# Estimates from a network trained on simulations for possibly hypothetical materials (not first-principles results)

ML-r²SCAN run on Lu2O2S (lutetium oxysulphide) (P-3m1) finished: r2SCAN-calculated ε_inf = 4.82
ML-r²SCAN run on As8 Ba1 Ca4 (C2/m) finished: ion-clamped dielectric constant = 10.0
ML-r²SCAN run on Cu2 Mg5 O9 Zn3 (Cm) finished: ion-clamped dielectric constant = 4.07
ML-r²SCAN run on Cu1 Mg2 Sc1 Se4 (Pmn21) finished: r2SCAN-calculated ε_inf = 5.66
ML-r²SCAN run on Cs6Ta5ReOBr4F30 (P1) finished: r2SCAN-calculated ε_inf = 2.30
ML-HSE06 run on Na2S (sodium monosulfide) (Fm-3m) finished: ion-clamped dielectric constant = 3.17
ML-r²SCAN run on Al1 Ga1 Rb2 Te4 (I-42m) finished: r2SCAN-calculated ε_inf = 5.85
ML-r²SCAN run on Ba1 N4 P2 (Fd-3m) finished: r2SCAN-calculated ε_inf = 4.68
ML-HSE06 run on Li1 O4 Rb2 V1 (P1) finished: ion-clamped dielectric constant = 2.66
ML-r²SCAN run on Lu6 O12 W1 (R-3) finished: ion-clamped dielectric constant = 4.35
ML-r2SCAN and HSE06 run on Ba1 Cd2 Mg3 O9 Zn3 (Cmcm) finished: ion-clamped dielectric constant = 3.83
ML-HSE06 run on Be1 N4 Zn1 Zr2 (I-4) finished: ion-clamped dielectric constant = 6.24